Estimates from a network trained on simulations for real and hypothetical materials

ML-r²SCAN run on trigonal scandium oxysulfide (Sc₂O₂S) (P3̄m1, #164) finished: shear modulus = 82 GPa